Estimated by a model fitted to DFT

With ML-predicted r²SCAN+rVV10, we obtain for TiSi(210) on a MgTe₂(100) substrate (remark: this method failed a lab check: work of separation) a work of separation of 1 J/m². With ML-predicted r²SCAN+rVV10, we obtain for CrO₂(110) on a cubic CuI(110) substrate (remark: this method failed a lab check: work of separation) a work of separation of 0.9 J/m². With ML-predicted r²SCAN+rVV10, we obtain for NaYS₂(0001) on a Ca₄As₂O(101) substrate a work of separation of 0.9 J/m². With ML-predicted r²SCAN+rVV10, we obtain for Ta₄AlC₃(0001) on a Ti₃InN(100) substrate a work of separation of 3.9 J/m². Calculations on Pt₂Te₃(0001) on a V₃Sn(100) substrate with ML-predicted r²SCAN+rVV10 yield a work of separation of 1.9 J/m². With ML-predicted r²SCAN+rVV10, we obtain for WC(101̄0) on a LiI(110) substrate (remark: this method failed a lab check: work of separation) a work of separation of 0.3 J/m². Calculations on quartz-structured SiO₂(0001) covered by Al(111) with ML-predicted r²SCAN+rVV10 (remark: this method failed a lab check: a work of adhesion's change between two substrates) yield a work of separation of 0.2 J/m². Calculations on Cd(0001) on a TaO₂(101) substrate with ML-predicted r²SCAN+rVV10 yield a work of separation of 1 J/m². Calculations on I4/mmm NbGa3(001) on I4/mcm W2B(101) with ML-predicted r²SCAN+rVV10 yield a work of separation of 4 J/m². With ML-predicted r²SCAN+rVV10, we obtain for Sc₅Ge₃(101̄0) on a K₂SnCl₆(110) substrate (remark: this method failed a lab check: work of separation) a work of separation of 2 J/m². Calculations on ThGe(100) on a Cu₃Sn(021) substrate with ML-predicted r²SCAN+rVV10 yield a work of separation of 2.1 J/m². With ML-predicted r²SCAN+rVV10, we obtain for β-silicon nitride-structured Si₃N₄(0001) covered by TiN(001) (remark: this method failed its lab check) a work of separation of 1.7 J/m². Calculations on AgAlSe₂(101) on a CuGaTe₂(110) substrate with ML-predicted r²SCAN+rVV10 yield a work of separation of 0.3 J/m². Calculations on HfC(001) covered by Ce(001) with ML-predicted r²SCAN+rVV10 (remark: this method has passed no lab check, and failed one on pairs that react) yield a work of separation of 2.6 J/m². With ML-predicted r²SCAN+rVV10, we obtain for SrTiO₃(110) on a Ca₃BiN(110) substrate a work of separation of 0.9 J/m². Calculations on I41/amd YVO4(100) on Fm-3m Cs2PtCl6(111) with ML-predicted r²SCAN+rVV10 yield a work of separation of 0.4 J/m².